LaBiSnS5 (space group Pmc21); ML-DFT (r2SCAN); hole eff. mass: 1.22 mₑ
SrCrSnC2 (space group I4mm); ML-DFT (r2SCAN); E_form: -0.04 eV atom⁻¹
NaMn3Br8 (space group I4/mmm); ML-hybrid DFT (HSE06); estimated band gap E_g: 0.00 eV
amorphous Ge17As28Se55; an ML model of a learned potential; ρ: 4.15 g cm⁻³
Mo2Hf (121) (space group Pbcn); an ML model of the study of adsorption in HSE06+D4 (starting from r²SCAN's structures); adsorption energy ΔE_Cl calculated with HSE06+D4: -2.73 eV
a-Ge2Y2O7 on 4H-SiC; ML-r²SCAN with hybrid band edges (remark: a learned potential made the glass; this method failed a lab check); CBO (barrier for electrons): 0.22 eV
LaPdZn2 (space group Cmcm); ML-DFT (r2SCAN); estimated band gap E_g: 0.00 eV
amorphous Ge23Ga21Se56; ML-r²SCAN+D3 (remark: a learned potential made the glass); ΔE_f: -0.37 eV atom⁻¹